Approximate values from a learned model for real and hypothetical materials (not simulated directly).

When amorphous Nd0.7Ga0.3O1.5 on GaN is calculated with ML-r2SCAN with hybrid band edges (remark: a learned potential made the glass; this method failed a lab check; 4f levels left out), the conduction band offset (Nd0.7Ga0.3O1.5 minus GaN) is 1.3 eV.